Estimated by a model fitted to DFT

1. NbAs (001) (I4₁md)/NdGa₂ (101̄1) (P6/mmm) junction: surrogate r2SCAN+rVV10 work of separation W_sep 3.2 J m⁻²
2. Cu₃VS₄ (100) (P4̄3m)/SrBi₂Ta₂O₉ (100) (Cmc2₁) junction: surrogate r2SCAN+rVV10 work of separation W_sep 0.7 J m⁻²
3. Pt (111) (Fm3̄m)/CuSe₂ (010) (Pnnm) junction: surrogate r2SCAN+rVV10 work of separation W_sep 2 J m⁻²
4. Pm-3m TiIr3(100) on R-3m KDyS2(10-11): surrogate r2SCAN+rVV10 (remark: this method failed a lab check: work of separation) work of separation W_sep 1.6 J m⁻²
5. PtGe (101) (Pnma)/CuTe (001) (Pmmn) junction: surrogate r2SCAN+rVV10 work of separation W_sep 0.8 J m⁻²
6. CuAl (112̄) (C2/m)/CaCl₂ (100) (Pnnm) junction: surrogate r2SCAN+rVV10 (remark: this method failed a lab check: work of separation) work of separation W_sep 0.5 J m⁻²
7. MoC (101̄0) (P6̄m2)/RbHoS₂ (112̄0) (R3̄m) junction: surrogate r2SCAN+rVV10 (remark: this method failed a lab check: work of separation) work of separation W_sep 0.9 J m⁻²
8. Hf₃Te₂ (001) (I4/mmm)/AuBr (001) (P4₂/ncm) junction: surrogate r2SCAN+rVV10 (remark: this method failed a lab check: work of separation) work of separation W_sep 0.3 J m⁻²
9. MoB (001) (I4₁/amd)/Bi₁₂SiO₂₀ (100) (I23) junction: surrogate r2SCAN+rVV10 (remark: this method failed a lab check: work of separation) work of separation W_sep 1.4 J m⁻²
10. I4/mmm Ca4As2O(001) on P42/mnm NiF2(110): surrogate r2SCAN+rVV10 work of separation W_sep 0.8 J m⁻²
11. HoS (100) (Fm3̄m)/AuBr (001) (P4₂/ncm) junction: surrogate r2SCAN+rVV10 (remark: this method failed a lab check: work of separation) work of separation W_sep 0.8 J m⁻²
12. Pmn21 AgCu2PS4(010) on P21/c SrNb2O6(011): surrogate r2SCAN+rVV10 work of separation W_sep 0.6 J m⁻²
13. RuB₂ (210) with a CuZn (110) overlayer: surrogate r2SCAN+rVV10 (remark: this method has passed no lab check, and failed one on pairs that react) work of separation W_sep 2.9 J m⁻²
14. VH₂ (110) (Fm3̄m)/NbIr (110) (P4/mmm) junction: surrogate r2SCAN+rVV10 work of separation W_sep 4.3 J m⁻²
15. Pa (101) (I4/mmm)/Cu₃TaTe₄ (110) (P4̄3m) junction: surrogate r2SCAN+rVV10 (remark: this method failed a lab check: work of separation) work of separation W_sep 1.9 J m⁻²
16. Zr (0001) (P6₃/mmc)/ScF₃ (110) (Pm3̄m) junction: surrogate r2SCAN+rVV10 (remark: this method failed a lab check: work of separation) work of separation W_sep 1.3 J m⁻²